crystal  symmetry  case  functional  result
ordered Sr₂Ta₀.₅Nb₀.₅N₃  P-3  calculated at 300 K  ML-r2SCAN  median heat-carrier MFP 28.6 nm
Zr₃MnB₇  Cmcm  -  ML-r2SCAN  mass density 6.08 g/cm^3
Cs2PbGe  C2/c  -  ML-r2SCAN  minimum lattice thermal conductivity 0.200 W/(m·K)
LaMn₁₂C₆  R-3m  -  ML-r2SCAN  root-mean-square Fermi velocity 1.64 ×10⁵ m/s